Estimates for ideal, clean interfaces

[ML-estimated r2SCAN+rVV10] P-3m1 Sb2Te(0001) on P4/nmm ZrSiSe(001): interface separation energy = 0.32 J m-2
[ML-estimated r2SCAN+rVV10] orthorhombic PtGe2(101) on a cubic KCl(110) substrate (remark: this method failed a lab check: work of separation): interface separation energy = 0.4 J m-2
[ML-estimated r2SCAN+rVV10] tetragonal HgCdTe2(100) [zincblende (110)] on a rhombohedral SrNiF6(10-10) substrate: interface separation energy = 0.66 J m-2
[ML-estimated r2SCAN+rVV10] TaN(11-20) [P-62m] on a tetragonal MoSi2(001) substrate: interface separation energy = 2.15 J m-2
[ML-estimated r2SCAN+rVV10] hexagonal Tm(0001) on a hexagonal Nb4AlC3(0001) substrate: interface separation energy = 3.48 J m-2
[ML-estimated r2SCAN+rVV10] hexagonal WC(10-10) on an orthorhombic SrSnO3(010) substrate (remark: this method failed a lab check: work of separation): interface separation energy = 2.01 J m-2
[ML-estimated r2SCAN+rVV10] I4/mmm HfH2(101) on Fd-3m LuIr2(100): interface separation energy = 2.99 J m-2
[ML-estimated r2SCAN+rVV10] Ta-terminated TaN(10−11) (tungsten carbide structure) with a Sr(001) overlayer (remark: this method has passed no lab check, and failed one on pairs that react): work of interfacial separation per unit area = 1.83 J m-2
[ML-estimated r2SCAN+rVV10] orthorhombic YGe(111) on a fcc Al(100) substrate: interface separation energy = 1.79 J m-2
[ML-estimated r2SCAN+rVV10] tetragonal Pd4Se(110) on a tetragonal CaHI(001) substrate (remark: this method failed a lab check: work of separation): interface separation energy = 0.71 J m-2
[ML-estimated r2SCAN+rVV10] Fm-3m Ag(100) on Fd-3m ZrMo2(100): interface separation energy = 2.76 J m-2
[ML-estimated r2SCAN+rVV10] C15 YNi2(110) on a post-perovskite CaPtO3(110) substrate (remark: this method failed a lab check: work of separation): interface separation energy = 4.91 J m-2
[ML-estimated r2SCAN+rVV10] tetragonal CuAl2(211) on a fcc Al(111) substrate: interface separation energy = 2.18 J m-2
[ML-estimated r2SCAN+rVV10] TaN(10-10) [P-6m2] on a hexagonal AlB2(10-12) substrate: interface separation energy = 2.97 J m-2
[ML-estimated r2SCAN+rVV10] V2C(111) (ζ-Fe2N type) with an Ir(001) overlayer (remark: this method has passed no lab check, and failed one on pairs that react): work of interfacial separation per unit area = 5.18 J m-2
[ML-estimated r2SCAN+rVV10] P6/mmm HfB2(10-11) on P-4m2 InGaSb2(112) [zincblende (110)] (remark: this method failed a lab check: work of separation): interface separation energy = 1.65 J m-2
[ML-estimated r2SCAN+rVV10] Cmcm FeAl6(100) on C2/m BaBiO3(111) (remark: this method failed a lab check: work of separation): interface separation energy = 3.71 J m-2
[ML-estimated r2SCAN+rVV10] tetragonal WB(112) on a rock-salt LiI(100) substrate (remark: this method failed a lab check: work of separation): interface separation energy = 0.71 J m-2
[ML-estimated r2SCAN+rVV10] tetragonal FePd(101) on a tetragonal Ba2ZrO4(110) substrate (remark: this method failed a lab check: work of separation): interface separation energy = 1.22 J m-2
[ML-estimated r2SCAN+rVV10] TiSi(110) (FeB type) with a Be(0001) overlayer (remark: this method has passed no lab check, and failed one on pairs that react): work of interfacial separation per unit area = 2.46 J m-2
[ML-estimated r2SCAN+rVV10] hexagonal Nb3S4(11-20) on a tetragonal TiAl3(112) substrate: interface separation energy = 1.32 J m-2
[ML-estimated r2SCAN+rVV10] orthorhombic Mo2C(101) on a xenotime TbPO4(100) substrate (remark: this method failed a lab check: work of separation): interface separation energy = 1.46 J m-2
[ML-estimated r2SCAN+rVV10] tetragonal InBi(001) on a cubic ScS(100) substrate: interface separation energy = 0.52 J m-2
[ML-estimated r2SCAN+rVV10] IrO2(101) (rutile type) with a Co(0001) overlayer (remark: this method has passed no lab check, and failed one on pairs that react): work of interfacial separation per unit area = 3.27 J m-2
[ML-estimated r2SCAN+rVV10] β′-TaRu(111) on a cubic TbHg(110) substrate: interface separation energy = 3.31 J m-2
[ML-estimated r2SCAN+rVV10] R3m BaTiO3(11-20) on F-43m InP(100): interface separation energy = 0.79 J m-2
[ML-estimated r2SCAN+rVV10] hexagonal MoC(10-11) on an orthorhombic FeP2(001) substrate (remark: this method failed a lab check: work of separation): interface separation energy = 3.62 J m-2
[ML-estimated r2SCAN+rVV10] cubic BaO(100) on a cubic ZnSe(100) substrate: interface separation energy = 1.14 J m-2
[ML-estimated r2SCAN+rVV10] hexagonal Pt2Ge(10-10) on a bcc V(110) substrate: interface separation energy = 5.03 J m-2
[ML-estimated r2SCAN+rVV10] R-3m B(01-12) on R-3m BaGeF6(10-10): interface separation energy = 0.75 J m-2
[ML-estimated r2SCAN+rVV10] hexagonal WS2(0001) on an orthorhombic CaTiO3(010) substrate: interface separation energy = 0.45 J m-2
[ML-estimated r2SCAN+rVV10] hexagonal LaBr3(10-10) on a trigonal AgScSe2(10-12) substrate: interface separation energy = 0.5 J m-2